Crystal; Symmetry; Functional; Remark; Result
rhombohedral Ta3SnFe8; R3m, rhombohedral; ML-r2SCAN; -; formation energy per atom -0.05 eV atom⁻¹
cubic ScRh3C; Pm-3m, cubic; ML-r2SCAN; -; bulk modulus K 232 GPa
Ba2RhO4; I41/acd; ML-r2SCAN; -; modulus of rigidity 51 GPa
ScSb on 6H-SiC(0001); -; ML-r2SCAN with HSE06 band edges; this method failed a lab check; n-type barrier height 1.05 eV